The following values are all machine-learning estimates of the named functional's results, rather than calculations or measurements. Some random noise has been added.

The neutral-pair binding energy (positive when the pair is more stable than its separate neutral parts) for the 1NN complex of one P atom in place of a host Si atom with interstitial Pd in 3C-SiC, according to surrogate HSE06, is 1.3 eV.
At the surrogate HSE06 level, the pair binding energy for a single Ag interstitial and As occupying one In site side by side in bixbyite In2O3 (remark: all defects neutral) is 1.13 eV.
The short answer is that the surrogate HSE06 complex binding energy (sum of the two neutral formation energies minus that of the neutral pair) for La2O3 (P-3m1) containing Pd on the La sublattice and a vacant O site as nearest neighbours is 1.4 eV.
Applied to the N vacancy adjacent to the P_N substitutional defect in wurtzite AlN, surrogate HSE06 gives the pair binding energy (neutral charge states, negative if unbound) as 0.9 eV.
For a single In atom replacing Si as a nearest neighbour of P on the O sublattice in ZrSiO4 (I41/amd), the pair dissociation energy (energy needed to split the neutral pair into isolated neutral defects) expected from surrogate HSE06 is 2.38 eV.
